Estimates for ideal, clean interfaces

When Im-3m V(100) on Cmmm Ta5B6(010) is calculated with ML-predicted r2SCAN+rVV10, the work of separation is 5.9 J/m².